Machine-learning estimates, not calculations

R-3m RbSmSe2(10-14) on Pnna BiTaO4(100) by estimated r2SCAN+rVV10 => work of separation 0.92 J/m²
VN(100)/LaGa2(10-12) interface by estimated r2SCAN+rVV10 => work of separation 1.47 J/m²
FePt(001)/V3Sb(100) interface by estimated r2SCAN+rVV10 => work of separation 4.64 J/m²
P42/mnm MoO2(100) on F-43m GaAs(110) by estimated r2SCAN+rVV10 (remark: this method failed a lab check: work of separation) => work of separation 0.57 J/m²
YNi2(111)/PdAs2(111) interface by estimated r2SCAN+rVV10 => work of separation 3.91 J/m²
HfH2(112)/PdCoO2(01-15) interface by estimated r2SCAN+rVV10 => work of separation 3.73 J/m²
Mg(0001)/BP(111)A interface by estimated r2SCAN+rVV10 (remark: this method failed a lab check: work of separation) => work of separation 1.9 J/m²
Pm-3m ScPd3(111) on P3121 GeO2(10-10) by estimated r2SCAN+rVV10 (remark: this method failed a lab check: work of separation) => work of separation 3.09 J/m²